Wherever a method is named below, the value is a machine-learned estimate of what it would give, not a calculation or measurement. Some random noise has been added.

Result for tungsten carbide-type MoC(10-10) coated with NiAl(110), with B at 0.50 monolayer coverage at the boundary (remark: not checked against measurements), ML-DFT (r2SCAN) level, impurity-modified work of separation: about 2.06 J m⁻².
Within ML-DFT (r2SCAN), the solute segregation energy (energy with the dopant at its preferred interface site less that with it in the semiconductor) for Be at a site normally held by Si at the plane of contact between HfO2 and Si3Ge(001) (remark: an idealized interface; a learned potential made the glass) comes to -0.9 eV.
For the interstitial binding energy (relative to the existing neutral cluster and a distant neutral interstitial, positive if bound) for one Cr atom in an interstitial position bound to the Ga2V complex in diamond-cubic Ge (Fd-3m), the ML-hybrid DFT (HSE06) value is about 2.4 eV.
The ML-DFT (r2SCAN) result for the solute segregation energy (energy with the dopant at its preferred interface site less that with it in the semiconductor) of the S_i defect located at the SiGe(110)/HfSi (FeB type) boundary (remark: an idealized interface) is -3.2 eV.
